Properties predicted by machine learning for materials that may not exist:

1. SrCrSb2Se3O16 (space group R-3): ML-HSE06 estimated E_gap 2.9 eV
2. Ba3SrNiH24Pt3 (space group R-3m): ML-HSE06 estimated E_gap 2.5 eV
3. Hf3YKCN4 (space group R-3m): ML-DD-r2SCANH with spin-orbit coupling estimated E_gap 1.1 eV
4. Hf2KN3 (space group P6_3/mmc): ML-HSE06 estimated E_gap 2.8 eV
5. InRaF5 (space group P-1): ML-HSE06 estimated E_gap 6.7 eV
6. Ba3P3N7 (space group P2/c): ML-DD-r2SCANH with spin-orbit coupling estimated E_gap 4.7 eV
7. sodium hexachlorozirconate (space group R-3): ML-DD-r2SCANH with spin-orbit coupling estimated E_gap 6.9 eV
8. VCr3MgS8 (space group R3m): ML-HSE06 estimated E_gap 1.1 eV